Surrogate-model predictions

According to surrogate HSE06, carbon at a hafnium site next to a silicon atom occupying a hafnium site in hafnon, HfSiO4 has a binding energy associated with C_Hf(-2) + Si_Hf(0) → C_Hf–Si_Hf(-2) of 1.26 eV.
According to ML-predicted HSE06, an interstitial C atom directly beside N on the O sublattice in alpha-quartz SiO2 (P3221) has a stabilization energy of the pair in N_O(-1) + C_i(0) → N_O–C_i(-1) of 1.4 eV.
According to ML-predicted HSE06, the Sc_Al-Cr_i pair in wurtzite AlN has a binding energy (positive if they attract) (Sc_Al(0) + Cr_i(+3) → Sc_Al–Cr_i(+3)) of 0.16 eV.
At the surrogate HSE06 level, a nearest-neighbor pair of a manganese atom at an interstitial site and zinc replacing an yttrium atom in bixbyite Y2O3 shows a stabilization energy of the pair in Zn_Y(0) + Mn_i(+3) → Zn_Y–Mn_i(+3) of 2.02 eV.